Machine-learning estimates, not calculations

Within ML-predicted HSE06, P at a site normally held by N and Zn substituting for Al on neighbouring sites in w-AlN is found to have a binding energy evaluated at the conduction band's bottom of 0.23 eV.